Surrogate-model predictions

At the surrogate r²SCAN+rVV10 level, R-3c Ti2O3(01-12) on P42/mnm TaO2(101) shows a work of separation of 2.89 J/m².

At the surrogate r²SCAN+rVV10 level, P6422 TaSi2(10-10) on Pnma Pd3B(001) shows a work of separation of 3.38 J/m².

According to surrogate r²SCAN+rVV10, Fm-3m Rh(111) on Pm-3n V3Si(110) has a work of separation of 5.81 J/m².

At the surrogate r²SCAN+rVV10 level, BP (100)/SnF3 (100) shows a work of separation of 1.26 J/m².

According to surrogate r²SCAN+rVV10, F-43m CdTe(111)A on Fm-3m Be2C(111) has a work of separation of 0.4 J/m².

According to surrogate r²SCAN+rVV10, K3Bi (0001)/B6P (01-12) has a work of separation of 0.6 J/m².

At the surrogate r²SCAN+rVV10 level, LaPb3 (100)/SiO2 (001) (P41212) (remark: this method failed a lab check: work of separation) shows a work of separation of 1.96 J/m².

According to surrogate r²SCAN+rVV10, VB2 (10-12)/VH2 (111) has a work of separation of 3.24 J/m².